CaCo2N2 (P1) by ML-DFT-r2SCAN => bulk modulus K 102 GPa
PtS2 monolayer supported on Zn(10-10) by ML-r2SCAN+rVV10 with HSE06 band edges (remark: this method failed a lab check) => n-type Schottky barrier 0.78 eV
Ca4TeMo2SeO16 (P2) by ML-DFT-r2SCAN (remark: without LO-TO splitting) => highest-frequency Γ mode without LO–TO splitting 878 cm-1
LaTa2Pt2Au (Imm2) by ML-DFT-r2SCAN => intraband plasma frequency 3.43 eV
amorphous Ta50Hf39Ti6Mg5 oxide by ML-r2SCAN with HSE06's shift (remark: a learned potential made the glass; this method failed a lab check) => predicted Tauc bandgap E_g 4.64 eV
In3O4 (P-3), (2-1-11) slab by ML-DFT-r2SCAN => vacuum work function 4.15 eV
Er2WO6 (P2/c) by ML-DFT-r2SCAN => static ε_r 18.8
monolayer ZrSe3 on VS2 by ML-r2SCAN+rVV10 => work of separation without relaxation 0.31 J m-2
Co(NH3)2Br2 (C2/m) by ML-r2SCAN+U+rVV10 => m_h* 3.7 m0
glassy Y2O3-B2O3 (molar ratio 92:8) by ML-r2SCAN+rVV10 (remark: a learned potential made the glass) => Young's modulus 110 GPa
monolayer GaTe on PtTe2 by ML-r2SCAN+rVV10 with HSE06 band edges (remark: this method failed a lab check) => n-type Schottky barrier 0.79 eV
glassy Ge44Te36S20 (at.%) by ML-r2SCAN+rVV10 (remark: a learned potential made the glass) => dens. 4.83 g/cm³
CsInSb4 (Fdd2), Ga on Sb's site by ML-DFT-HSE06 (remark: further charges may be stable) => (0/−1) charge transition level above the VBM 0.50 eV
Cs3CaAc3Mg2Zn3Se12 (P-1), temperature: 300 K by ML-r2SCAN+rVV10 => k_L (no isotope scattering) 0.67 W/m-K
Ca2LaYO6 (P2_1/c) by ML-DFT-r2SCAN (remark: without LO-TO splitting) => highest-frequency Γ mode without LO–TO splitting 688 cm-1
CoF2 (Pbcn), (1 1 0) slab by ML-DFT-r2SCAN => ionization energy 5.85 eV